# Machine-learning estimates

Task: estimate the ML-DFT-PBEsol result for Sb3Mg5 (space group P4/mmm).
Answer: volume per atom 26.4 A^3/atom